At the ML-RPBE level, the hexagonal Pt6Pb2Si(10-10) surface (P-62m, #189) shows a DFT (RPBE) adsorption energy for N* of 1.17 eV.